Neural-network predictions (not first-principles results).

## CuMgF6 [R-3]
ML-DFT (r2SCAN) results
compression modulus: 38.2 GPa

## ZrTa3Si2 [Fmm2], (100) facet
ML-RPBE results
DFT-RPBE adsorption energy E_ads of H: -0.95 eV

## Na4Al2Ga2Si7O22 [P2], interstitial Ga, in the growth that favours it most
ML-r2SCAN with HSE06 band edges results
remark: further charges may be stable
formation energy (E_F = E_g/2): 2.92 eV

## a-Ge22Te78 (at.%)
an ML model of a learned potential results
mass per unit volume: 5.37 g/cm3